Predictions of a model fitted to DFT for materials that may not exist (not first-principles results).

Formula; Space group; System; Theory; Remark; Result
amorphous Ta₂O₅-ZrO₂ (molar ratio 37.9:62.1); -; -; ML-r²SCAN+rVV10; a learned potential made the glass; mass density (ρ) 6.88 g/cm^3
Pnma PdGe(101) on Fm-3m LiF(100); -; -; ML-r²SCAN+rVV10; this method failed a lab check; interface separation energy 0.35 J m-2
tetragonal BaAc₂BeS₅; I4/mcm; -; ML-DFT (r2SCAN); -; G 35.5 GPa
monoclinic IrSF; P2₁/m; F vacancy (V_F); ML-r²SCAN+rVV10 with HSE06 band edges; further charges may be stable; acceptor ionization energy (0/-) 1.20 eV
Re(0001) on a C54-type TiSi₂(010) substrate; -; -; ML-r²SCAN+rVV10; this method failed a lab check; work of interfacial separation per unit area 4.31 J m-2
PtSi/N-terminated diamond(110); -; -; ML-r²SCAN with HSE06 band edges; this method failed a lab check; Schottky barrier Φ_n 2.31 eV
(100) triclinic Rh₆Pt₂B₈IBr₂ surface; P1̄; -; ML-RPBE; -; RPBE ΔE_ads(*S) -0.04 eV
cubic Fe; Fm3̄m; dilute S impurity; ML-DFT (r2SCAN); -; solution energy relative to the elemental solute 0.64 eV